Approximate values from a learned model for known or invented materials (not calculations)

monolayer WSSe (Se side down) on Tl(10-10) by ML-r²SCAN+rVV10 → unrelaxed interfacial cleavage energy 0.37 J/m2
single-layer SnS<sub>2</sub>/MoSi<sub>2</sub>(110) interface by ML-r²SCAN+rVV10 → unrelaxed interfacial cleavage energy 2.64 J/m2
single-layer HfSe<sub>2</sub>/TaSe<sub>2</sub> interface by ML-r²SCAN+rVV10 → unrelaxed interfacial cleavage energy 0.26 J/m2
monolayer MoSe2 on Ag(110) by ML-r²SCAN+rVV10 → unrelaxed interfacial cleavage energy 0.77 J/m2
single-layer ZrSe<sub>2</sub>/RhTe<sub>2</sub> interface by ML-r²SCAN+rVV10 → unrelaxed interfacial cleavage energy 0.30 J/m2
single-layer MoS<sub>2</sub>/Re(10-10) interface by ML-r²SCAN+rVV10 → unrelaxed interfacial cleavage energy 1.85 J/m2
single-layer BiOCl/PtTe interface by ML-r²SCAN+rVV10 → unrelaxed interfacial cleavage energy 0.23 J/m2
single-layer BiOBr/Zr(10-10) interface by ML-r²SCAN+rVV10 → unrelaxed interfacial cleavage energy 1.24 J/m2
single-layer GeSe/AuIn<sub>2</sub>(111) interface by ML-r²SCAN+rVV10 → unrelaxed interfacial cleavage energy 0.65 J/m2
single-layer MoSe<sub>2</sub>/ZrC(100) interface by ML-r²SCAN+rVV10 → unrelaxed interfacial cleavage energy 0.56 J/m2
single-layer SnO/Hf(0001) interface by ML-r²SCAN+rVV10 → unrelaxed interfacial cleavage energy 1.58 J/m2
single-layer arsenene/Ir(100) interface by ML-r²SCAN+rVV10 → unrelaxed interfacial cleavage energy 2.55 J/m2
single-layer TiS<sub>3</sub>/TaSe<sub>2</sub> interface by ML-r²SCAN+rVV10 → unrelaxed interfacial cleavage energy 0.29 J/m2
single-layer WS<sub>2</sub>/NiSi<sub>2</sub>(111) interface by ML-r²SCAN+rVV10 → unrelaxed interfacial cleavage energy 0.35 J/m2
single-layer ZrS<sub>2</sub>/Ta<sub>2</sub>Se interface by ML-r²SCAN+rVV10 → unrelaxed interfacial cleavage energy 0.43 J/m2
single-layer antimonene/Re(0001) interface by ML-r²SCAN+rVV10 → unrelaxed interfacial cleavage energy 1.57 J/m2
monolayer HfSe2 on NbN(100) by ML-r²SCAN+rVV10 → unrelaxed interfacial cleavage energy 1.27 J/m2
monolayer Sb2Te3 on CoSi2(111) by ML-r²SCAN+rVV10 → unrelaxed interfacial cleavage energy 0.66 J/m2
single-layer BiOBr/Pd(100) interface by ML-r²SCAN+rVV10 → unrelaxed interfacial cleavage energy 0.80 J/m2
single-layer SnS<sub>2</sub>/Sb(01-12) interface by ML-r²SCAN+rVV10 → unrelaxed interfacial cleavage energy 0.34 J/m2
single-layer PtSe<sub>2</sub>/Ti(0001) interface by ML-r²SCAN+rVV10 → unrelaxed interfacial cleavage energy 3.93 J/m2
single-layer Bi<sub>2</sub>Te<sub>3</sub>/Mo(110) interface by ML-r²SCAN+rVV10 → unrelaxed interfacial cleavage energy 3.06 J/m2
single-layer MoSi<sub>2</sub>N<sub>4</sub>/RuO<sub>2</sub>(110) interface by ML-r²SCAN+rVV10 → unrelaxed interfacial cleavage energy 0.39 J/m2
single-layer GeS/graphite interface by ML-r²SCAN+rVV10 → unrelaxed interfacial cleavage energy 0.33 J/m2